Surrogate-model predictions

compound & theory & remark & result \\
\hline
orthorhombic Mg$_2$SiO$_4$(101) with a TiO$_2$(100) (P4$_2$/mnm) overlayer & ML-estimated r2SCAN+rVV10 & - & interface separation energy 1.34 J/m² \\
pyrochlore Bi$_2$Ru$_2$O$_7$(100) with a cubic ThN(100) overlayer & ML-estimated r2SCAN+rVV10 & - & interface separation energy 4.8 J/m² \\
tetragonal Zr$_2$Si(101) with a hexagonal Re(10-10) overlayer & ML-estimated r2SCAN+rVV10 & - & interface separation energy 4.29 J/m² \\
Pd(111) in contact with Ni$_2$Si(100) (Co2Si structure) & ML-estimated r2SCAN+rVV10 & this method has passed no lab check, and failed one on pairs that react & work of interfacial separation per unit area 3.97 J/m² \\
cubic AlP(100) with a trigonal MgBr$_2$(0001) overlayer & ML-estimated r2SCAN+rVV10 & - & interface separation energy 0.2 J/m² \\
cubic ZnSe(110) with a monoclinic TiO(201) overlayer & ML-estimated r2SCAN+rVV10 & this method failed a lab check: work of separation & interface separation energy 1.41 J/m² \\
Imm2 Cu2GeTe3(101) on Fddd TiSi2(001) & ML-estimated r2SCAN+rVV10 & - & interface separation energy 1.77 J/m² \\
orthorhombic ScSi(111) with a tetragonal NbPd$_3$(101) overlayer & ML-estimated r2SCAN+rVV10 & - & interface separation energy 3.21 J/m² \\